Q: What does ML-r2SCAN meta-GGA give for Ba2Al12PdPt4Au (P-1)?
A: The elastic constant (C11) is 164 GPa.

Q: What does ML-r2SCAN meta-GGA give for orthorhombic Y2PbF8 (Fmm2)?
A: The ionic permittivity is 13.4.